ML estimates for real and hypothetical materials (not simulated directly):

Calculations on monoclinic Sr2USe2S2 in C2/m, monoclinic with ML-r²SCAN+rVV10 shifted to the HSE06 gap yield a static electronic birefringence of 0.16.

Calculations on tetragonal Sc2BiGe2 in P4/mbm, tetragonal with ML-r2SCAN meta-GGA yield a lowest bulk plasmon energy of 16 eV.